Formula; Space group; Functional; Result
Al4SbP3(010) slab; Amm2; ML-r2SCAN; surface energy 0.84 J/m2
Li2AgSb(110)/InTaO4(110) interface, fit 2; -; ML-r²SCAN+rVV10 with HSE06 band edges; valence offset (film less substrate) 4.57 eV